ML estimates for known or invented materials (not calculations):

- CoAuF5 [C2/c]: ML-r2SCAN+U+rVV10 estimated E_gap 1.3 eV
- Cu2O(110) on top of CuGaS2(110): ML-r2SCAN+rVV10 with HSE06 band edges valence band offset E_v(Cu2O) − E_v(CuGaS2) 0.2 eV
- Zn3Pa2O8 [No. 64]: ML-DFT-r2SCAN orientation-averaged linear expansion coefficient α(300 K) 7 ppm/°C
- NaSi4As5 [P21/m]: ML-DFT-r2SCAN r2SCAN high-frequency relative permittivity 9
- Nb3Te4S2 [Cm], Te and Nb on each other's sites, charge: 0: ML-DFT-r2SCAN energy required to interchange two atoms on nearby lattice sites 3.8 eV
- CsAl3P2Te2 [No. 119]: ML-HSE06+D3 estimated E_gap 1.6 eV
- Mo3Rh2O12 [Pbcn]: ML-r2SCAN+U bulk modulus K 47 GPa
- Rb3K(CO3)2 [P-3m1]: ML-DFT-r2SCAN Tr(κ_L)/3 of the isotopically pure material at 300 K (BTE, r2SCAN functional) 0.8 W/m-K